Approximate values: calculated results with some random noise added.

Density functional theory with approximate HSE06 puts the (−1/−2) thermodynamic transition level above the valence band edge for the Si-H pair (Si_Al–H_i) in α-Al2O3 (R-3c) (remark: Si_Al–H_i(-2) has rearranged away from the named sites) at about 6.8 eV.
Result for diffusion of the W_Hf-Va_Hf complex in polar orthorhombic HfO2 (Pca2_1, doubly negative), approximate r2SCAN level, (0 1 0) in-plane migration barrier (upper bound): 3.23 eV.
For N on Si's site in diamond cubic Si (Fd-3m), the (+1/0) thermodynamic transition level above the valence band edge expected from approximate HSE06 is about 0.16 eV.
Here the upper-bound migration barrier for 3D percolation for In diffusing interstitially in corundum Al2O3 (R-3c, singly positive) is given by approximate r2SCAN as about 2.2 eV.
For diffusion of the Li_Be-Va_Be complex in wurtzite BeO (P6_3mc, triply negative) (remark: The guest and the vacancy have formal charges of one sign, so they may repel, and be kept together only by the definition), the approximate r2SCAN peak energy of the highest guest-atom jump is 0.98 eV.
In the approximate r2SCAN+rVV10 with HSE06 band edges description of the MoTeSe/MoTe2 vdW heterojunction, the conduction band offset E_c(MoTeSe) − E_c(MoTe2) is -1.01 eV.
Q: What is the approximate r2SCAN (0/−2) thermodynamic transition level above the valence band edge for Ba on Zr's site in monoclinic ZrO2 (P21/c) (remark: the host may rearrange around Ba_Zr(0))? A: about 0.94 eV.
Approximate r2SCAN minimum energy found with respect to the nearest pair for charge -2 and defect–defect distance 5.45 Å for Zn on Ga's site next to Zn on Ga's site in zinc-blende GaP (F-43m): -0.3 eV.
Property: relative solute energy in bulk Si0.75Ge0.25 (solute in bulk Si taken as zero); system: substitutional As on Ge or Si sites at the Si0.75Ge0.25/Si(001) interface (1.69×10¹⁴ per cm²) (remark: the alloy is an ordered stand-in); approximate r2SCAN value: about 0.02 eV.
For the Ti-H pair (Ti_Si–H_i) in 4H-CSi, we find the approximate HSE06 (+1/−1) thermodynamic transition level above the valence band edge to be about 2.04 eV.
Based on approximate HSE06 (VASP, unrelaxed, k points: 2), the dopant segregation energy referenced to the bulk for the a-Ti0.50(Si,Ge)0.50/Si0.5Ge0.5 junction with Si replaced by As at site 3 of the amorphous layer (neighbors: 7 Ti + 2 Si, sample 2) is estimated at -0.57 eV.
Method: approximate HSE06; property: interfacial segregation energy relative to bulk Al0.25Ga0.75As; structure: a substitutional B impurity (Al or Ga site) at the Al0.25Ga0.75As/GaAs(001) interface (1.56×10¹⁴ per cm²); value: about 0.0 eV.
In the approximate HSE06 (VASP, unrelaxed) description of B_Si at the a-Ti0.50Si0.50/Si contact (plane 5, site 2, 4 Si neighbours, sample 5), the dopant segregation energy referenced to the bulk is -0.92 eV.
Approximate r2SCAN+rVV10 with HSE06 band edges | BN on HfSe2 (remark: this method failed a lab check: barrier for holes) | valence band offset E_v(HfSe2) − E_v(BN) | about 0.95 eV
